Surrogate-model predictions

ML-predicted HSE06 hybrid DFT predicts that Fe_{i}-Bi_{Si} in Si (silicon) has a binding energy (positive if they attract) (between neutral defects) of 0.09 eV.

ML-predicted HSE06 hybrid DFT gives Na_{i}-F_{P} in InP (indium phosphide) a binding energy (positive if they attract) (Fermi level at the valence band's top) of -0.48 eV.

ML-HSE06 hybrid DFT gives K_{In}-Fe_{Ga} in InGaZnO4 (IGZO) (P2/m) (ordered alloy structure) a binding energy (positive if they attract) (Fe_Ga(0) + K_In(+1) → Fe_Ga–K_In(+1)) of 0.42 eV.

ML-estimated HSE06 hybrid DFT predicts that H_{i}-S_{Si} in 4H-silicon carbide has a binding energy (positive if they attract) (S_Si(+1) + H_i(-1) → S_Si–H_i(0)) of 1.14 eV.

ML-HSE06 hybrid DFT predicts that F_{i}-Mo_{W} in 2H-tungsten disulfide has a binding energy (positive if they attract) (Mo_W(0) + F_i(-1) → Mo_W–F_i(-1)) of -0.07 eV.

surrogate HSE06 hybrid DFT gives O_{i}-Fe_{i} in zinc-blende GeSi (F-43m) (ordered alloy structure) a binding energy (positive if they attract) (between neutral defects) of 0.39 eV.

ML-HSE06 hybrid DFT gives Cr_{i}-B_{Hf} in HfZrO4 (HZO) (Pc) (ordered alloy structure) a binding energy (positive if they attract) (B_Hf(-1) + Cr_i(+1) → B_Hf–Cr_i(0)) of 1.79 eV.

ML-estimated HSE06 hybrid DFT predicts that interstitial C next to interstitial H in β-Si3N4 (P63/m) has a binding energy (positive if they attract) (C_i(+2) + H_i(+1) → C_i–H_i(+3)) of -1.22 eV.

estimated HSE06 hybrid DFT predicts that H_{i}-Y_{Cu} in cuprite copper(I) oxide has a binding energy (positive if they attract) (Y_Cu(+1) + H_i(0) → Y_Cu–H_i(+1)) of 1.2 eV.

ML-estimated HSE06 hybrid DFT predicts that K on Hf's site next to W on Hf's site in HfSiO4 (I41/amd) has a binding energy (positive if they attract) (Fermi level at mid-gap) of 1.56 eV.

ML-predicted HSE06 hybrid DFT gives K_{i}-Sr_{Ga} in GaN (gallium nitride) a binding energy (positive if they attract) (between neutral defects) of 3.21 eV.

surrogate HSE06 hybrid DFT gives Zr_{Ge}-N_{O} in argutite (germania) a binding energy (positive if they attract) (N_O(-1) + Zr_Ge(0) → N_O–Zr_Ge(-1)) of -0.22 eV.

ML-estimated HSE06 hybrid DFT predicts that Nb_{Zr}-Cl_{O} in monoclinic zirconium dioxide has a binding energy (positive if they attract) (between neutral defects) of 1.07 eV.

ML-HSE06 hybrid DFT gives O_{N}-Ga_{B} in h-boron nitride (P6_3/mmc) a binding energy (positive if they attract) (Ga_B(0) + O_N(0) → Ga_B–O_N(0)) of 2.52 eV.

ML-HSE06 hybrid DFT gives interstitial Mn next to interstitial Na in beta-Ga2O3 (C2/m) a binding energy (positive if they attract) (Fermi level at the host's own trapped hole's level) of -0.89 eV.

estimated HSE06 hybrid DFT predicts that O on As's site next to interstitial Fe in zinc-blende GaAs (F-43m) has a binding energy (positive if they attract) (O_As(-1) + Fe_i(0) → O_As–Fe_i(-1)) of 0.67 eV.

surrogate HSE06 hybrid DFT predicts that Sn_{Al}-Cd_{La} in rhombohedral LAO has a binding energy (positive if they attract) (Cd_La(+1) + Sn_Al(+1) → Cd_La–Sn_Al(+2)) of 0.06 eV.

ML-HSE06 hybrid DFT predicts that Li_{i}-W_{Al} in corundum (aluminum oxide) has a binding energy (positive if they attract) (W_Al(0) + Li_i(+1) → W_Al–Li_i(+1)) of 0.25 eV.

ML-HSE06 hybrid DFT gives Mo_{In}-Li_{In} in bixbyite indium(III) oxide (Ia-3) a binding energy (positive if they attract) (Li_In(-1) + Mo_In(+3) → Li_In–Mo_In(+2)) of 1.7 eV.

ML-estimated HSE06 hybrid DFT gives Cu_{i}-Cu_{Zn} in ZnO (zinc oxide) a binding energy (positive if they attract) (Cu_Zn(0) + Cu_i(+2) → Cu_Zn–Cu_i(+2)) of 0.44 eV.

surrogate HSE06 hybrid DFT gives Ga_{S}-C_{S} in sphalerite (zinc sulphide) a binding energy (positive if they attract) (between neutral defects) of 1.45 eV.

surrogate HSE06 hybrid DFT predicts that Na_{i}-Sr_{Y} in bixbyite yttria has a binding energy (positive if they attract) (Sr_Y(-1) + Na_i(+1) → Sr_Y–Na_i(0)) of 0.37 eV.

ML-HSE06 hybrid DFT predicts that N_{O}-As_{O} in α-quartz silica has a binding energy (positive if they attract) (between neutral defects) of 2.11 eV.

surrogate HSE06 hybrid DFT gives N_{i}-Lu_{Hf} in baddeleyite-type hafnia a binding energy (positive if they attract) (between neutral defects) of 2.58 eV.

surrogate HSE06 hybrid DFT predicts that C on N's site next to Sn on Al's site in wurtzite AlN (P63mc) has a binding energy (positive if they attract) (C_N(-1) + Sn_Al(-1) → C_N–Sn_Al(-2)) of -0.07 eV.

ML-predicted HSE06 hybrid DFT predicts that Be_{Ga}-Al_{Ga} in CuAu-type As2GaIn (ordered alloy structure) has a binding energy (positive if they attract) (Al_Ga(0) + Be_Ga(-1) → Al_Ga–Be_Ga(-1)) of -0.02 eV.

surrogate HSE06 hybrid DFT gives Li_{i}-Ta_{Ti} in rutile titanium dioxide a binding energy (positive if they attract) (Fermi level at the host's own trapped hole's level) of -0.06 eV.

surrogate HSE06 hybrid DFT gives Na on Mg's site next to interstitial Cu in MgO (Fm-3m) a binding energy (positive if they attract) (Na_Mg(-1) + Cu_i(+3) → Na_Mg–Cu_i(+2)) of 1.5 eV.

ML-HSE06 hybrid DFT gives Ga on C's site next to interstitial C in C (Fd-3m) a binding energy (positive if they attract) (Ga_C(-1) + C_i(0) → Ga_C–C_i(-1)) of 1.52 eV.

surrogate HSE06 hybrid DFT predicts that Ge on Cd's site next to interstitial Na in zinc-blende CdTe (F-43m) has a binding energy (positive if they attract) (Ge_Cd(0) + Na_i(+1) → Ge_Cd–Na_i(+1)) of 0.24 eV.

ML-predicted HSE06 hybrid DFT predicts that V_{O}-Ga_{Si} in sinoite (disilicon dinitride oxide) has a binding energy (positive if they attract) (Ga_Si(-1) + v_O(+2) → Ga_Si–v_O(+1)) of 2.48 eV.

ML-HSE06 hybrid DFT predicts that W on La's site next to interstitial La in hexagonal La2O3 (P-3m1) has a binding energy (positive if they attract) (W_La(+2) + La_i(+3) → W_La–La_i(+5)) of -0.12 eV.